According to ML-HSE06 + SOC, In0.5625Ga0.4375As/AlSb on InAs0.8125P0.1875(110) (remark: this method failed a lab check) has a conduction band step from In<sub>0.5625</sub>Ga<sub>0.4375</sub>As to AlSb of 1.25 eV. At the ML-r2SCAN with HSE06 band edges level, Mg on the Y site in cubic YAG (Ia-3d) (remark: further charges may be stable) shows a charge-state transition level (1-/0) referenced to the VBM of 1.58 eV. According to ML-r2SCAN+rVV10, tetragonal FePt(001)/cubic TiW(100) [bcc (100)] (remark: this method failed a lab check) has a work of interfacial separation of 4.85 J m-2. According to ML-r2SCAN+U+rVV10, the (0001) surface of BiMgIrO6 (P-31c) has an IP of 7.22 eV. At the ML-r2SCAN+rVV10 level, cubic SrS(100)/cubic LaAlO<sub>3</sub>(110) (remark: this method failed a lab check) shows a work of interfacial separation of 0.65 J m-2. According to ML-DFT (r2SCAN), orthorhombic Fe<sub>2</sub>Co<sub>5</sub>Ga (Fmmm) has a bulk elastic modulus of 191 GPa. According to ML-hybrid DFT (HSE06), monoclinic CsSe<sub>2</sub> (C2/c) has a predicted VBM–CBM gap of 1.58 eV. At the ML-r2SCAN+rVV10 level, a-Si<sub>20.4</sub>Na<sub>10</sub>B<sub>9.6</sub>O<sub>60.1</sub> (remark: a learned potential made the glass) shows a tensile modulus of 44.7 GPa.